Rough figures, taken from calculations and perturbed at random

| formula | space group | case | method | donor level (+1/0) above Ev [eV] |
|---|---|---|---|---|
| monoclinic HfO₂ | P2₁/c | Sc_Hf-W_Hf complex | approximate HSE06 | 3.29 |
| corundum (Al₂O₃) | - | Mg_Al-N_O complex | approximate HSE06 | 1.78 |
| diamond cubic Si | - | Al_Si-V_Si complex | approximate HSE06 | 0.41 |